Estimates, from a fitted model

# ML-estimated static dielectric constant; ML-estimated enthalpy of formation ΔH_f [eV/atom]
PbLi6S5O15: 11.0, -1.8
magnesium titanium chromium oxide Mg5TiCr6O16: 11.3, -2.7
Cu2Mg0.96Zn0.04WO6: 13.1, -1.8
calcium zirconium tantalum oxide CaZrTa2O8: 27.9, -3.4
SiS: 10.1, -0.59
CdMn2CaGeSb4: 25.5, -0.35
lead titanium hafnium oxide PbTi0.07Hf0.93O3: 117, -2.7
magnesium molybdenum tungsten oxide MgMoWO6: 20.2, -2.4
In2ZnMgS4Te: 9.9, -0.9
In5Mg2BrO9: 11.2, -2.1
PbZr0.23Ti0.77O3: 142, -2.6
barium calcium copper oxide BaCaCuO3 (C2/m, no. 12): 15.6, -2.4
Ag3Cs2Ge2Cl9: 7.6, -1.2
strontium cobalt oxide SrCo3O6: 11.9, -1.7
Ca2K2Se3O12: 7.3, -1.8
V3In4Sb2AuO18: 17.9, -1.9
SbCl2.88Br0.12 (Pnma): 17.1, -0.9
Zr0.006Ta0.2Nb0.8Cu0.007BiTe4.022 (Pnna): 51, -0.31
MgPSSm: 18.2, -1.7
lanthanum tantalum selenide LaTaSe4: 24.4, -1.4
Sr7SiB3BrO13: 10.1, -3.2
NiSiO3: 6.8, -2.4
ZnRb2N2Cl2O4 (Cmce, no. 64): 4.83, -1.1
sodium silver molybdenum oxide Na1.3Ag0.7MoO4: 8.5, -1.8